Machine-learning estimates, not calculations

When a complex of a Be_Si substitution and interstitial Li in 4H-SiC (space group P63mc) is calculated with ML-estimated HSE06, the stabilization energy of the pair in Be_Si(-2) + Li_i(+1) → Be_Si–Li_i(-1) is 2.1 eV.